A fitted model's guesses for real and hypothetical materials:

Formula & Space group & Theory & in-plane (ab) hole effective mass [m0] \\
\hline
GaTb11O17 & P6_3/mmc, no. 194 & ML-r2SCAN & 5.6 \\
CsTlZn2O4 & I-42m, no. 121 & ML-r2SCAN & 1.66 \\
HgMo(SO4)2 & R-3, no. 148 & ML-r2SCAN+U & 3.2 \\
Cs4La3AsSe8 & R-3m, no. 166 & ML-r2SCAN+rVV10 & 1.44 \\